According to ML-r²SCAN+rVV10, a neutral missing cadmium atom (v<sub>Cd</sub>) in Cd2 S1 Se1 (space group P-4m2, no. 115) (Cd-rich) has a ΔE<sub>f</sub> of 3.89 eV.

According to ML-r²SCAN+rVV10 with HSE06 band edges, a TaP(001) [I4<sub>1</sub>md]/AuI(001) [P4<sub>2</sub>/ncm] stack (remark: this method failed a lab check) has a Schottky barrier Φ<sub>n</sub> of 1.64 eV.